Estimates, from a fitted model

For each compound: ML-estimated bandgap [eV]; ML-estimated formation enthalpy [eV/atom]
Br2TePtBi2: 0.56 -0.54
La0.9Gd0.1O1.4H0.2: 4.86 -3.49
LiF0.15Br0.85: 7.48 -1.98
WCsBrO6: 3.81 -1.23
GeIr2Se5: 0.89 -0.44
KTa3Re2O12: 1.86 -2.50
La4InBi0.05Sb0.95S9: 2.07 -1.80
Cu1.95Zn1.1Sn0.72Ge0.24Se4: 1.07 -0.48
La0.6Cr1.4S3: 1.07 -1.37
YKCs2Cl6: 6.84 -2.51
Ge0.98Sn0.02O2 (space group P42/mnm, tetragonal): 4.67 -1.99
KErSe1.9Au0.1: 2.62 -1.89
LiCr0.04Mn1.96O4: 1.21 -2.07
CdBiCl0.98Br0.02O2: 3.06 -1.33
Pb0.98Ge0.02Se (space group Fm-3m): 0.23 -0.49
Al0.72In0.28N: 3.81 -1.17
Cs3Al0.8Ga0.2As2 (space group P21/c, monoclinic): 1.25 -0.66
MgRb2Se8Si3: 2.90 -1.00
Bi4Ba3S9: 1.21 -1.13
Ba2Gd0.2As0.8SbO6: 3.36 -2.47
DyKCs2Cl6: 6.67 -2.50
CdTe0.96Se0.04: 1.45 -0.52
KTi0.4W1.6O6 (space group Fd-3m, cubic): 3.36 -2.42
PrTiClO3: 3.41 -3.37